tetragonal Ti2N(110) grown on tetragonal HfO2(100) | ML-r²SCAN+rVV10 (remark: this method failed a lab check) | interface separation energy: 2.86 J/m2
cubic AgBr(110) grown on tetragonal TmOI(001) | ML-r²SCAN+rVV10 (remark: this method failed a lab check) | interface separation energy: 0.29 J/m2
hexagonal Ti2GaC(0001) grown on antifluorite Li2O(111), coincidence cell 2 | ML-r²SCAN+rVV10 (remark: this method failed a lab check) | interface separation energy: 0.82 J/m2
GaSe(0001) (P63/mmc) grown on orthorhombic MgTi2O5(001) | ML-r²SCAN+rVV10 (remark: this method failed a lab check) | interface separation energy: 0.33 J/m2
orthorhombic BaTiO3(100) grown on tetragonal Ta2Ni(110) | ML-r²SCAN+rVV10 (remark: this method failed a lab check) | interface separation energy: 3.51 J/m2
bcc Nb(110) grown on trigonal SnSe2(0001) | ML-r²SCAN+rVV10 (remark: this method failed a lab check) | interface separation energy: 3.34 J/m2
orthorhombic NbB(001) grown on orthorhombic Sn2S3(101) | ML-r²SCAN+rVV10 (remark: this method failed a lab check) | interface separation energy: 2.09 J/m2
cubic SrO(100) grown on TiO2(112) (I41/amd) | ML-r²SCAN+rVV10 (remark: this method failed a lab check) | interface separation energy: 0.49 J/m2
fcc Au(111) grown on cubic LaH2(111) | ML-r²SCAN+rVV10 (remark: this method failed a lab check) | interface separation energy: 2.21 J/m2
I4/mcm Hf2Si(211) on R-3m NaHF2(01-12) | ML-r²SCAN+rVV10 (remark: this method failed a lab check) | interface separation energy: 0.68 J/m2
cubic BaO(100) grown on cubic BaSnO3(100) | ML-r²SCAN+rVV10 (remark: this method failed a lab check) | interface separation energy: 2.89 J/m2
B20 PdGa(100) grown on cubic ZnAl2O4(110) | ML-r²SCAN+rVV10 (remark: this method failed a lab check) | interface separation energy: 1.16 J/m2
c-BN(110) grown on monoclinic AlNbO4(110) | ML-r²SCAN+rVV10 (remark: this method failed a lab check) | interface separation energy: 1.24 J/m2
perovskite YScO3(100) grown on tetragonal CuGaSe2(110) | ML-r²SCAN+rVV10 (remark: this method failed a lab check) | interface separation energy: 1.14 J/m2
P63/mmc Ti2AlN(0001) on P63/mmc MnTe(10-10) | ML-r²SCAN+rVV10 (remark: this method failed a lab check) | interface separation energy: 2.46 J/m2
P-421c Pd4S(100) on Im-3m Fe(100) | ML-r²SCAN+rVV10 (remark: this method failed a lab check) | interface separation energy: 4.47 J/m2